Machine-learning estimates, not calculations

film of tetragonal YB4(100) on cubic K2PdCl6(111) | ML-r2SCAN+rVV10 (remark: this method failed a lab check: work of separation) | work of separation W_sep 1.56 J m-2
film of tetragonal PbClF(001) on orthorhombic Sc2Te3(001) | ML-r2SCAN+rVV10 | work of separation W_sep 0.36 J m-2
film of hexagonal NbN(10-10) on tetragonal Sn(100) | ML-r2SCAN+rVV10 | work of separation W_sep 1.06 J m-2
film of fcc Ag(111) on tetragonal NaMgAs(101) | ML-r2SCAN+rVV10 (remark: this method failed a lab check: work of separation) | work of separation W_sep 0.87 J m-2
film of columbite MgNb2O6(100) on hexagonal WSe2(0001) | ML-r2SCAN+rVV10 | work of separation W_sep 0.4 J m-2
film of hexagonal YB2(10-11) on antifluorite Ir2P(111) | ML-r2SCAN+rVV10 | work of separation W_sep 3.55 J m-2
film of tetragonal Co2B(101) on tetragonal Mo3B2(100) | ML-r2SCAN+rVV10 | work of separation W_sep 4.56 J m-2
film of orthorhombic Ru5Si3(110) on tetragonal BaTe2(112) | ML-r2SCAN+rVV10 (remark: this method failed a lab check: work of separation) | work of separation W_sep 1.97 J m-2
R-3c Ti2O3(11-20) on Pnma Sr2Ge(001) | ML-r2SCAN+rVV10 (remark: this method failed a lab check: work of separation) | work of separation W_sep 1.01 J m-2
β-gallia-structured Al2O3(100) covered by Cr(110) | ML-r2SCAN+rVV10 (remark: this method failed a lab check: a work of adhesion's change between two substrates) | work of separation W_sep 0.8 J m-2
film of cubic LaZn(110) on orthorhombic MgSiN2(010) | ML-r2SCAN+rVV10 (remark: this method failed a lab check: work of separation) | work of separation W_sep 1.68 J m-2
film of rhombohedral B13C2(01-12) on marcasite-type NiSb2(010) | ML-r2SCAN+rVV10 | work of separation W_sep 2.45 J m-2
film of trigonal Sc2C(01-11) on rock-salt NdSb(100) | ML-r2SCAN+rVV10 | work of separation W_sep 1.36 J m-2
film of hexagonal WC(11-20) on trigonal Ni2In3(10-10) | ML-r2SCAN+rVV10 | work of separation W_sep 3.4 J m-2
film of orthorhombic ZrGe2(001) on hexagonal Cd(10-10) | ML-r2SCAN+rVV10 | work of separation W_sep 1.42 J m-2
film of cubic CoGa(110) on trigonal Co2AlSi2(11-20) | ML-r2SCAN+rVV10 | work of separation W_sep 3.14 J m-2
Im-3m V(100) on P63/mmc Ru(10-10) | ML-r2SCAN+rVV10 | work of separation W_sep 5.53 J m-2
film of bcc Li(110) on cubic SrMg(100) | ML-r2SCAN+rVV10 | work of separation W_sep 1.1 J m-2
film of bcc Cr(110) on monoclinic TiS3(001) | ML-r2SCAN+rVV10 (remark: this method failed a lab check: work of separation) | work of separation W_sep 3.47 J m-2
film of tetragonal CuAu(101) on D0a TaNi3(010) | ML-r2SCAN+rVV10 | work of separation W_sep 3.53 J m-2
film of fcc Au(111) on hexagonal NdGa2(0001) | ML-r2SCAN+rVV10 | work of separation W_sep 2.76 J m-2
film of cubic GaP(110) on cubic La2O3(110) | ML-r2SCAN+rVV10 | work of separation W_sep 1.45 J m-2
film of 1T-PtTe2(0001) on cubic ZnGa2O4(111) | ML-r2SCAN+rVV10 (remark: this method failed a lab check: work of separation) | work of separation W_sep 0.83 J m-2
film of monoclinic Sr2Ru3O10(10-1) on tetragonal Cu2ZnSnSe4(001) | ML-r2SCAN+rVV10 (remark: this method failed a lab check: work of separation) | work of separation W_sep 1.12 J m-2